Machine-learning estimates, not calculations

[ML-HSE06] monoclinic HfO2, first-neighbour pair formed by one Lu atom in place of a host Hf atom and one N atom in an interstitial position: complex binding energy with E_F at the host's own trapped hole's level = 0.6 eV
[surrogate HSE06] wurtzite GaN, Cu interstitial paired with a Ga_i interstitial: neutral-state association energy = 1.75 eV